trigonal B1 In1 O21 Pa7 Sc1 (space group P321, no. 150) by ML-r2SCAN => me* along c 19.2 m₀
monoclinic Co1 F9 Ni2 Rb3 (space group C2/m, no. 12) by ML-r²SCAN+U => me* along c 18.9 m₀
orthorhombic Au1 K1 Pu1 S3 (space group Cmcm, no. 63) by ML-r²SCAN+rVV10 => me* along c 8.6 m₀
monoclinic Fe2 K1 Na1 O12 Si4 (space group C2, no. 5) by ML-r²SCAN+U => me* along c 24.4 m₀
rhombohedral Al1 F6 Li1 Rb2 (space group R-3, no. 148) by ML-r2SCAN => me* along c 0.53 m₀
orthorhombic Ca1 F7 K1 Zr1 (space group Cmcm, no. 63) by ML-r2SCAN => me* along c 10.3 m₀
hexagonal Ca1 O4 Se1 (space group P6422, no. 181) by ML-r2SCAN => me* along c 0.57 m₀
monoclinic Mo1 Na1 O7 P2 (space group P21/c, no. 14) by ML-r²SCAN+U => me* along c 2.9 m₀
triclinic Ba4 Co1 O6 (space group P1, no. 1) by ML-r²SCAN+U => me* along c 14.7 m₀
orthorhombic Be3 Ga6 Mo1 S14 (space group Pnma, no. 62) by ML-r2SCAN => me* along c 5.5 m₀
rhombohedral Ba2 O16 Ti7 (space group R-3, no. 148) by ML-r2SCAN => me* along c 3.7 m₀
orthorhombic Br1 Cl3 Ti2 (space group Pmn21, no. 31) by ML-r²SCAN+U+rVV10 => me* along c 12.6 m₀